These calculated values have been blurred a little, so none is exact.

As for a La–Ga defect pair (La_Zr–Ga_Zr) in monoclinic ZrO₂ (remark: the host may rearrange around Ga_Zr–La_Zr(0)), the binding energy (positive if they attract) (between neutral defects) with approximate HSE06 comes out at 2.7 eV.
Property: transition level above valence band (-1/-2); system: N on O's site next to N on O's site in rutile SnO2 (P42/mnm); approximate r²SCAN value: 1.8 eV.
When a W–Sr defect pair (W_Hf–Sr_Hf) in monoclinic HfO₂ (remark: the host may rearrange around Sr_Hf(0)) is treated with approximate HSE06, the binding energy (positive if they attract) (between neutral defects) is about 5.37 eV.
With the approximate r²SCAN functional, the solute-vacancy binding energy (positive if they attract) for In migration by the vacancy mechanism in W (Im-3m, bcc, on W's site, paired with a vacancy of W) works out to 0.8 eV.
Going by approximate r²SCAN, the energy relative to the main interface site (in place of Ga, in the eighth atomic layer of GaSb) for the InAs/GaSb(001) heterojunction with an interfacial Mn_Ga defect (1.33×10¹⁴ atoms/cm²) should be about 0.01 eV.
Turning to a Ge–Ge defect pair (Ge_Al–Ge_Al) in wurtzite AlN (P6₃mc), the approximate HSE06 binding energy (positive if they attract) (between neutral defects) amounts to 1.6 eV.
Result for a bilayer with arsenene on top of WSTe (remark: this method failed a lab check: barrier for holes), approximate r2SCAN+rVV10 with HSE06 band edges level, hole barrier from the lower sheet into the upper: about 0.69 eV.
Estimated transition level above valence band (+1/-1) for interstitial F in 4H-SiC (P63mc) (approximate r²SCAN): about 1.0 eV.
Approximate r²SCAN puts the segregation energy (from the interior of Si) for O in an interfacial interstitial site of the Si₀.₅Ge₀.₅/Si(110) heterostructure (1.19×10¹⁴ atoms/cm²) (remark: the alloy is an ordered stand-in) at -0.20 eV.
According to approximate r2SCAN+rVV10 with HSE06 band edges, the electron barrier from the lower sheet into the upper for a bilayer with Mo₀.₂₅W₀.₇₅Te₂ on top of MoSeS equals 0.93 eV.
For In substituting for Si in plane 1 (site 1, 4 Si neighbors) at the a-Ti₀.₅₀Si₀.₅₀/Si interface, wide sample 7, we find the approximate r2SCAN (VASP, unrelaxed, spin orbit: False) segregation energy from the bulk to be about -0.90 eV.
[approximate HSE06] The binding energy (positive if they attract) (Y_Ti(0) + v_O(+2) → Y_Ti–v_O(+2)) for a vacancy–Y defect pair (V_O–Y_Ti) in anatase (TiO₂) is 0.05 eV.
The entry for a Si–C defect pair (Si_B–C_B) in hexagonal BN records the approximate r²SCAN transition level above valence band (+1/0) as about 2.22 eV.
Method: approximate r²SCAN; property: transition level above valence band (0/-1); structure: a Ti–Li defect pair (Ti_Al–Li_Al) in wurtzite AlN (P6₃mc); value: about 0.63 eV.
Property: binding energy (positive if they attract) (Ti_Hf(0) + v_Hf(0) → Ti_Hf–v_Hf(0)); system: a vacancy–Ti defect pair (V_Hf–Ti_Hf) in ferroelectric orthorhombic HfO₂ (remark: the host may rearrange around Ti_Hf–v_Hf(0); Ti_Hf–v_Hf can rearrange into a lower defect; v_Hf(0) can rearrange into a lower defect; the host may rearrange around v_Hf(0); v_Hf can rearrange into a lower defect); approximate PBE0 value: about 0.5 eV.
Approximate HSE06 (VASP, on a learned potential's structure, coarse mesh) segregation energy per defect for the S-doped Rh Σ5(210) GB (interstitial site 1): -1.84 eV.
